Crystal; Symmetry; Case; Method; Remark; Result
ZrTiN; C2/m, no. 12; -; ML-DFT-r2SCAN; -; cohesive energy 6.4 eV per atom
CaAg2BiP; P4/nmm; -; ML-r2SCAN+rVV10; -; universal anisotropy index A^U 0.7
Zn2MgPt3Cs4; P-4m2, no. 115; -; ML-DFT-r2SCAN; -; interband ε_2 at 2 eV 9
NbW3Mo4; Immm, no. 71; -; ML-DFT-r2SCAN; -; reflectivity at 550 nm 57 %
C2H12Cl2N8O10Ca; P-1, no. 2; -; ML-r2SCAN+rVV10; -; linear pressure coefficient of E_g 87 meV/GPa
RbVO(WO4)2; P2_12_12_1, no. 19; -; ML-r2SCAN shifted to the HSE06 gap; -; direct absorption coefficient at 589 nm 0 per μm
Ca2CoRu3Ge4; P-4m2, no. 115; -; ML-DFT-r2SCAN; -; elastic stiffness constant C13 73 GPa
MgIn6MoO12; P-1; -; ML-r2SCAN+U; -; average phonon frequency 340 cm⁻¹
potassium lutetium sulfide (KLuS2); R-3m, no. 166; -; ML-DFT-r2SCAN; -; IR intensity of the most intense mode 1071 km/mol
Hf2Ir3Cu2; C2/m, no. 12; -; ML-DFT-r2SCAN; -; interband ε_2 at 0.5 eV 54
EuAl2C2N2O5; R3m, no. 160; -; ML-DFT-HSE06; -; bandgap calculated with spin–orbit coupling (SOC) 2.3 eV
Zr2DyReO6; Fm-3m, no. 225; -; ML-DFT-r2SCAN; -; B 209 GPa
trigonal chromium sesquisulfide; -; -; ML-DFT-r2SCAN; -; vibrational Helmholtz energy A_vib at 100 K 46 meV atom⁻¹
SmPdGa4; Cmcm, no. 63; -; ML-DFT-r2SCAN; -; bulk-to-shear modulus ratio 2.1
Tc2Hf3F3; R-3; -; ML-DFT-r2SCAN; -; Θ_D from the first moment of the phonon DOS 388 K
Na2MgSnSe4; I-42m, no. 121; -; ML-r2SCAN+rVV10 and r2SCAN; -; effective mass of the hole polaron 1.5 m_e
PdSb2O6; P4_2/mnm, no. 136; at 300 K; ML-DFT-r2SCAN; -; lattice thermal conductivity κ_l in the c direction 28 W/(m K)
C22H34GeP2O20Zn; P-1; -; ML-r2SCAN+U+rVV10; -; elastic stiffness constant C44 11 GPa
CsSr2(BO3)Br2; P-1; -; ML-DFT-r2SCAN; -; refractive index n 1.65
KNaTe; Pnma, no. 62; Ba-for-K substitution, in the growth that favours it most; ML-r2SCAN+rVV10 with HSE06 band edges; further charges may be stable; formation energy in the +1 charge state with the Fermi level at the valence band maximum -1.9 eV
Sc3CoRu2; Cmmm, no. 65; -; ML-DFT-r2SCAN; -; net magnetization 0.00 μB per atom
amorphous 56MgO–44SiO2 (mol%); -; -; ML-r2SCAN+rVV10; a learned potential made the glass; cation coordination number (mean) 4.5
Sr6PtN; C2/m, no. 12; -; ML-r2SCAN+rVV10; -; energy of the lowest-lying plasmon 7 eV
AgScCl4; Cm, no. 8; -; ML-r2SCAN+rVV10; -; cohesive energy 3.9 eV per atom